Values estimated by a neural network for materials that may not exist (not first-principles results).

| Formula | Space group | System | Functional | Remark | Result |
|---|---|---|---|---|---|
| Sc₃Ge | I4̄ | (103) facet | ML-DFT-r2SCAN | - | surface energy 1.39 J/m² |
| SrMnAl11 | C2/m | - | ML-DFT-r2SCAN | - | rigidity modulus 44.0 GPa |
| LiGe3AsTe5 | Cm | - | ML-DFT-HSE06 | - | optical permittivity ε_opt 22.6 |
| NdMg₂(111) (Fd3̄m) contact to GeO₂(100) (P4₂/mnm) | - | - | ML-r²SCAN+rVV10 with HSE06 band edges | this method failed a lab check; 4f levels left out | n-type Schottky barrier height -0.32 eV |
| Ni(111) on a rock salt-type NaCl(110) substrate | - | - | ML-r²SCAN+rVV10 with HSE06 band edges | - | n-type Schottky barrier height 2.52 eV |
| Li3Mn2US6 | C2/m | U vacancy | ML-r²SCAN with HSE06 band edges | further charges may be stable | (0/-) CTL above the VBM 0.75 eV |
| Pb₄SbSe₈B | P2₁/c | - | ML-DFT-HSE06 | - | estimated energy gap 1.32 eV |
| V₂Gd | I4₁/amd | (103) facet | ML-DFT-r2SCAN | - | E_vac − E_F 3.31 eV |
| WC(101̄0) (P6̄m2) on RuGa₂(010) (Fddd) | - | - | ML-r²SCAN+rVV10 | this method failed a lab check | separation work 3.62 J/m² |
| SrCl₂Zn₂ | I4/mmm | - | ML-DFT-r2SCAN | - | rigidity modulus 13.5 GPa |
| VTaBaO₆ | Pmc2₁ | (010) facet | ML-r²SCAN+rVV10 | - | surface energy 0.91 J/m² |
| a-Nb₂₉.₇Zr₃.₁Sc₁.₄O₃₂.₉N₃₂.₉ | - | - | ML-r²SCAN+rVV10 | a learned potential made the glass | elastic modulus (E) 131 GPa |